Surrogate-model predictions

YZn(100)/Mo3Si(110) junction
functional: ML-r2SCAN+rVV10
work of separation per unit area: 3.93 J/m²

Nb(110)/fluorite-structured NiSi2(110)
functional: ML-r2SCAN+rVV10
remark: this method has passed no lab check, and failed one on pairs that react
interface separation energy: 3.87 J/m²

Fd-3m PrMg2(110) on Imma BaPbO3(100)
functional: ML-r2SCAN+rVV10
remark: this method failed a lab check: work of separation
work of separation per unit area: 4.26 J/m²

BaSrTi2O6(100) [perovskite (110)]/Sb2S3(100) junction
functional: ML-r2SCAN+rVV10
work of separation per unit area: 0.42 J/m²

I-43d Cu15Si4(100) on Pm-3m RbCaF3(100)
functional: ML-r2SCAN+rVV10
remark: this method failed a lab check: work of separation
work of separation per unit area: 0.63 J/m²

PdF4(100)/LiBr(100) junction
functional: ML-r2SCAN+rVV10
work of separation per unit area: 0.9 J/m²

Nb3Sn(110)/Nb(110) junction
functional: ML-r2SCAN+rVV10
work of separation per unit area: 4.32 J/m²

Pnma NiGe(101) on P6/mmm YB2(10-10)
functional: ML-r2SCAN+rVV10
work of separation per unit area: 4.09 J/m²

InP(110)/LaYO3(001) junction
functional: ML-r2SCAN+rVV10
work of separation per unit area: 1.42 J/m²

IrO2(101)/TiAl(101) junction
functional: ML-r2SCAN+rVV10
work of separation per unit area: 5.22 J/m²

bcc W(111)/Ti2C(111) junction
functional: ML-r2SCAN+rVV10
work of separation per unit area: 4.63 J/m²

Bi(0001)/ZrO2(110) (polar orthorhombic hafnia type)
functional: ML-r2SCAN+rVV10
remark: this method failed a lab check: a work of adhesion's change between two substrates
interface separation energy: 0.48 J/m²

Ti3InN(100)/MnPd(001) junction
functional: ML-r2SCAN+rVV10
work of separation per unit area: 4.39 J/m²

Hf5Ge3(10-10)/V3Si(110) junction
functional: ML-r2SCAN+rVV10
work of separation per unit area: 4.27 J/m²

RuAl(100)/ZrSi2(021) junction
functional: ML-r2SCAN+rVV10
work of separation per unit area: 5.66 J/m²

R3m CsGeI3(11-20) on Cmc21 BaZnF4(010)
functional: ML-r2SCAN+rVV10
work of separation per unit area: 0.23 J/m²